We used a machine-learned model to estimate what the named method would give for every value below; these are not calculations or measurements. Some random noise has been added.

As for Ge containing a single Cl interstitial attached to a monovacancy with one Sb substituted in its first shell, the interstitial binding energy (relative to the existing neutral cluster and a distant neutral interstitial, positive if bound) with estimated HSE06 comes out at about 2.70 eV.
For Co at an interstitial site paired with interstitial Ni at nearest-neighbour distance in SiGe (F-43m), the complex binding energy (sum of the two neutral formation energies minus that of the neutral pair) expected from estimated HSE06 is 0.96 eV.
Our estimated HSE06 estimate of the interstitial trapping energy for Mo at an interstitial site trapped by a complex of one vacancy and four Sb on adjoining lattice sites in silicon (remark: all defects neutral) is 1.2 eV.
For the complex formed when an interstitial Na atom joins a cluster of three Sn substituted next to a vacancy in Ge, estimated HSE06 gives the trapping energy (energy released when the neutral cluster binds one more neutral interstitial) as 1.4 eV.
When interstitial Zn adjacent to a single Li atom replacing Ge in SiGe (F-43m) is treated with estimated HSE06, the pair binding energy (neutral charge states, negative if unbound) is about 4.5 eV.
For interstitial Pt next to vanadium on the Si sublattice in silicon (remark: all defects neutral), we find the estimated HSE06 pairwise binding energy to be 1.1 eV.
The estimated HSE06 value of the neutral-state binding energy for SiGe, ordered as zinc blende (the real alloy is random) containing one Pt atom in an interstitial position and C at an interstitial site as nearest neighbours is about 1.1 eV.
Checked the estimated HSE06 interstitial binding energy (relative to the existing neutral cluster and a distant neutral interstitial, positive if bound) for the Zn interstitial held at a vacancy decorated with four Si on adjacent substitutional sites in germanium and got 4.95 eV.
The estimated HSE06 value of the cumulative binding energy for the B3SnV complex in silicon (remark: all defects neutral) is 2.51 eV.
Here the binding energy for a substitutional Ga atom and a single Pt interstitial on neighbouring sites in Si (Fd-3m) (remark: all defects neutral) is given by estimated HSE06 as 1.6 eV.
The pair binding energy (energy of the isolated neutral defects minus that of the neutral pair) obtained with estimated HSE06 for the first-neighbour pair formed by Li at an interstitial site and La at a site normally held by Ge in germanium is 1.6 eV.
